These calculated values have been blurred a little, so none is exact

## θ-Al2O3, complex of a hafnium-for-aluminum substitution and a nitrogen-for-oxygen substitution
approximate HSE06 results
association energy (energy cost of separating the pair) for (Hf_Al-N_O)^{2-} formed from Hf_Al^{-} + N_O^{-}: 0.25 eV